ordered Nd3Mg0.5Zn0.5CuSiS8 [P-1]
functional: ML-DD-RSH-CAM with spin-orbit coupling
remark: 4f levels left out
estimated VBM–CBM gap: 3.09 eV

ZnO [P63mc], Ba incorporated on the Zn sublattice (BaZn), under the most favorable growth conditions for the defect
functional: ML-r²SCAN with HSE06 band edges
remark: further charges may be stable
E_form (EF at midgap): 2.14 eV

glassy BiZrSrOx (Bi:Zr:Sr = 54:37:9)
functional: ML-DFT-r2SCAN
remark: a learned potential made the glass
ε(0): 23.4

Ca3Co2O7 [Cmc21]
functional: ML-r²SCAN+U
remark: without LO-TO splitting
highest phonon wavenumber at q = 0 (without LO–TO splitting): 667 cm⁻¹

PdCd(213) surface [I41/amd]
functional: ML-DFT-r2SCAN
WF: 4.27 eV

a-SiO2/(Sr,U)Ox/a-HfO2 (Sr:U = 50:50 in the interlayer)
functional: ML-DFT-r2SCAN
remark: a learned potential made the glass; this method failed a lab check; the HfO2 is largely crystalline
threshold voltage shift: -0.481 V

Ni2IrZn3 [P-3m1]
functional: ML-DFT-r2SCAN
formation energy: -0.25 eV/atom

Hf3O3N2 [Cm], V on Hf's site
functional: ML-r²SCAN with HSE06 band edges
remark: further charges may be stable
trap level Et − Ev (0/-): 2.20 eV